Task: estimate the ML-HSE06 result for Sr5Er6P2Se6S12 in Pca21 (remark: 4f levels left out).
Answer: predicted bandgap energy 1.92 eV

Task: estimate the ML-DD-r2SCANH with spin-orbit coupling result for HgGa$_{4}$P$_{4}$Se in R3m, no. 160.
Answer: predicted bandgap energy 1.71 eV

Q: What does ML-HSE06 give for Sr$_{8}$Zn$_{4}$Ta$_{3}$SbO$_{20}$F$_{4}$ in P-1, no. 2?
A: The predicted bandgap energy is 4.93 eV.

Q: What does ML-HSE06 give for In$_{2}$TlLaBr$_{6}$ in R3, no. 146?
A: The predicted bandgap energy is 3.87 eV.

Task: estimate the ML-HSE06 result for Ca$_{2}$PtCu$_{2}$ in C2/m, no. 12.
Answer: predicted bandgap energy 0.00 eV

Q: What does ML-HSE06 give for NaMn11Sn11O33(CO3) in P1?
A: The predicted bandgap energy is 1.63 eV.

Q: What does ML-DD-RSH-CAM with spin-orbit coupling give for C$_{6}$H$_{4}$CuN$_{5}$ in P-1, no. 2?
A: The predicted bandgap energy is 4.68 eV.

Task: estimate the ML-HSE06 result for Ba$_{3}$Ag$_{2}$Bi$_{4}$ in C2/m, no. 12.
Answer: predicted bandgap energy 0.00 eV

Task: estimate the ML-HSE06 result for ScTi$_{2}$CrSb$_{2}$S$_{3}$ in Cmm2, no. 35.
Answer: predicted bandgap energy 0.00 eV

Q: What does ML-G0W0 with spin-orbit coupling give for ordered Hg$_{0.5}$Cd$_{0.25}$Zn$_{0.25}$S in Pmn2$_{1}$, no. 31?
A: The predicted bandgap energy is 1.48 eV.

Q: What does ML-GW (G₀W₀@r2SCAN) give for Ga$_{2}$ZrO$_{5}$ in P-1, no. 2?
A: The predicted bandgap energy is 5.63 eV.

Task: estimate the ML-HSE06 result for La$_{6}$S$_{5}$ in C2/m, no. 12.
Answer: predicted bandgap energy 0.00 eV

Task: estimate the ML-HSE06 result for Ge15NbTe16 in R3m.
Answer: predicted bandgap energy 0.38 eV

Task: estimate the ML-HSE06 result for ScTcGa in Imma, no. 74.
Answer: predicted bandgap energy 0.00 eV

Q: What does ML-HSE06 give for C$_{15}$H$_{9}$Br$_{2}$NO$_{3}$ in P-1, no. 2?
A: The predicted bandgap energy is 3.14 eV.

Task: estimate the ML-HSE06 result for Rb$_{2}$TlAg$_{2}$Cl$_{7}$ in I4/mmm, no. 139.
Answer: predicted bandgap energy 0.15 eV

Task: estimate the ML-HSE06 result for Ag2IrO6 in Pnnm.
Answer: predicted bandgap energy 0.04 eV

Q: What does ML-HSE06 give for Cs$_{3}$Gd$_{2}$SbO$_{6}$ in C2/m, no. 12?
A: The predicted bandgap energy is 3.05 eV.

Task: estimate the ML-HSE06 result for Hf$_{3}$Si$_{9}$N$_{16}$ in P2$_{1}$/m, no. 11.
Answer: predicted bandgap energy 3.18 eV

Task: estimate the ML-HSE06 result for KGeTaSe$_{5}$ in P-1, no. 2.
Answer: predicted bandgap energy 1.06 eV

Q: What does ML-HSE06 give for K6AuCl5 in C2/m?
A: The predicted bandgap energy is 4.90 eV.

Q: What does ML-HSE06 give for GaHPO$_{4}$·H$_{2}$O in P-1, no. 2?
A: The predicted bandgap energy is 6.75 eV.

Task: estimate the ML-HSE06+D3 result for Li3Y2PuS6 in C2/m.
Answer: predicted bandgap energy 2.56 eV

Q: What does ML-HSE06 give for orthorhombic Ra₂DyAg₃O₇ in No. 25 (remark: 4f levels left out)?
A: The predicted bandgap energy is 0.00 eV.